- Ge1 Pd3 in C2/m, (0 0 1) slab: ML-DFT-r2SCAN work function 4.60 eV
- Ag3 Ca6 Pd5 in Cm, (0 0 1) slab: ML-DFT-r2SCAN work function 2.88 eV
- Sm3ZnHgSe3 in Pmma, (001) surface: ML-DFT-r2SCAN work function 3.75 eV
- Ag8 Ca10 Fe2 Yb1 in P3m1, (011̄1) slab: ML-DFT-r2SCAN work function 2.78 eV
- La5Cu in P63/mcm, (11-20) surface: ML-DFT-r2SCAN work function 2.89 eV
- Ti3Ge2 in P4/mbm, (100) surface: ML-DFT-r2SCAN work function 3.80 eV
- SrZr3N4 in C2/m, (201) surface: ML-DFT-r2SCAN work function 1.93 eV
- Zr3Mo8N13 in C2, (11-1) surface: ML-DFT-r2SCAN work function 3.88 eV